Ag (space group No. 223), isolated Mo impurity
functional: ML-r2SCAN
heat of solution ΔH_sol from the pure element: 2.76 eV

amorphous Se43Al39Y18 oxynitride with 11% N
functional: ML-r2SCAN
remark: a learned potential made the glass
estimated band gap including tail states: 3.08 eV

Pt7Rh16Mn (space group No. 8)
functional: ML-r2SCAN
formation energy per atom: -0.07 eV atom⁻¹

Ba5P4 (space group No. 62)
functional: ML-r2SCAN+rVV10
formation energy per atom: -1.29 eV atom⁻¹

Sb4Se3S3 (space group Pmc21)
functional: ML-G0W0 with spin-orbit coupling
estimated band gap: 1.42 eV

cubic CsBr(110)/rhombohedral NaHF2(01-12), fit 2
functional: ML-r2SCAN+rVV10
remark: this method failed a lab check
work per unit area to separate the interface into two free surfaces: 0.25 J/m^2

Rh2PdCu3ScMg3 (space group No. 160)
functional: ML-r2SCAN
intraband plasma frequency: 4.78 eV

hexagonal YB2(10-11)/orthorhombic SiS2(110) stack, fit 2
functional: ML-r2SCAN+rVV10 with HSE06 band edges
remark: this method failed a lab check
Φ_Bn: 0.54 eV

NaTaO3/BaxPb1−xSnO3 (x = 0.5) heterojunction on a (001) KNbO3 substrate
functional: an ML model of a dielectric-dependent hybrid + SOC
remark: this method failed a lab check
conduction band offset ΔE_c (positive if lower in NaTaO3): -0.58 eV

NiPt in contact with a-HfO2, with 4.5 interfacial O atoms per nm²
functional: ML-r2SCAN
remark: a learned potential made the glass
ideal work of separation with unrelaxed surfaces: 2.32 J/m^2

AlInMgSiN4 (space group No. 7)
functional: ML-HSE06
estimated band gap: 3.85 eV

Au4Ca3Ge4 (space group No. 71)
functional: ML-r2SCAN
bulk modulus: 78 GPa

HfAgCsTe2S (space group No. 62)
functional: ML-r2SCAN+rVV10
bulk modulus: 31.1 GPa

LaGeTe3 (space group P21/c), interstitial Al
functional: an ML model of the study of a defect (r2SCAN+rVV10, against HSE06's band edges)
remark: further charges may be stable
ΔE_f of the defect at midgap under optimal growth conditions for its formation: 1.86 eV

Ge/In0.25Al0.5625Ga0.1875As heterojunction on a (001) InP substrate
functional: ML-HSE06 + SOC
remark: this method failed a lab check
valence band offset ΔE_v (positive if lower in In0.25Al0.5625Ga0.1875As): 0.90 eV

monoclinic InTaO4(010)/rhombohedral GaF3(01-12)
functional: ML-r2SCAN+rVV10
remark: this method failed a lab check
work per unit area to separate the interface into two free surfaces: 1.07 J/m^2

Mg3Sc6Al2Zn3Te4S14 (space group Pnma), S vacancy
functional: ML-DD-RSH-CAM
remark: further charges may be stable
trap level E_t − E_v (+1/0): 1.82 eV

AlP/ZnS1−xSex (x = 0.25) heterojunction on a (001) GaAs0.9375Sb0.0625 substrate
functional: ML-HSE06 + SOC
remark: this method failed a lab check
valence band offset ΔE_v (positive if lower in ZnS0.75Se0.25): 0.35 eV

AlAs0.25P0.75/GaAs0.0625Sb0.9375 on In0.75Al0.25P(001)
functional: ML-HSE06 + SOC
remark: this method failed a lab check
conduction band offset ΔE_c (positive if lower in AlAs0.25P0.75): 0.51 eV

TiMgO3 (space group No. 161), F_O, growth conditions giving the lowest defect formation energy
functional: ML-r2SCAN with HSE06 band edges
remark: further charges may be stable
defect formation energy at mid-gap: -0.99 eV

orthorhombic La3TaO7(110)/orthorhombic GeS(100)
functional: ML-r2SCAN+rVV10
remark: this method failed a lab check
work per unit area to separate the interface into two free surfaces: 0.82 J/m^2

SnInNb4Sc7C2S6 (space group No. 166)
functional: ML-r2SCAN
bulk modulus: 116 GPa

Pt3Sn(111)–scheelite-type HfGeO4(001) interface
functional: ML-r2SCAN+rVV10 with HSE06 band edges
Φ_Bn: 2.15 eV

TaSr2TlO6 (space group No. 14)
functional: ML-HSE06
electronic part of the relative permittivity (ε_el): 4.31